Estimates for ideal, clean interfaces

1. LaGa2(0001) on a Nb3Te4(10-10) substrate: ML-r2SCAN+rVV10 work per unit area to separate the interface into two free surfaces 1.64 J/m^2